Estimates for ideal, clean interfaces

Compound	Functional	Remark	Result
monoclinic Pb₂O₃(100) with a tetragonal SnO₂(100) overlayer	surrogate r²SCAN+rVV10	-	work of interfacial separation 0.85 J m-2
Ca(111)/Li-terminated γ-LiAlO2-type LiAlO₂(101) stack	surrogate r²SCAN+rVV10	this method failed a lab check: a work of adhesion's change between two substrates	work of separation (WoS) 0.72 J m-2
Sr(111)/Ti-terminated tetragonal perovskite-type PbTiO₃(100) stack	surrogate r²SCAN+rVV10	this method failed a lab check: a work of adhesion's change between two substrates	work of separation (WoS) 2.31 J m-2
tetragonal NiF₂(100) with an orthorhombic LiC(112) overlayer	surrogate r²SCAN+rVV10	-	work of interfacial separation 0.7 J m-2